Rough figures, taken from calculations and perturbed at random

{"formula": "MgO", "sg": "Fm-3m", "case": "sulfur migration by the interstitial mechanism, rock-salt, charge +2", "xc": "approximate r2SCAN", "kinetic barrier to long-range diffusion (within the (1 1 1) plane) [eV]": 0.01}
{"formula": "Si", "sg": "Fd-3m", "case": "Pt migration by the interstitial mechanism, diamond-cubic, charge 0", "xc": "approximate r2SCAN", "migration energy (in all three dimensions) [eV]": 0.33}
{"formula": "Al2O3", "sg": "R-3c", "case": "vacancy-mediated La diffusion, corundum, on Al's site, paired with a vacancy of Al, charge -3", "xc": "approximate r2SCAN", "remark": "The lowest form has the vacancy as far from the guest as the definition allows, so they may repel, and be kept together only by the definition", "migration enthalpy (in all three dimensions) [eV]": 2.72}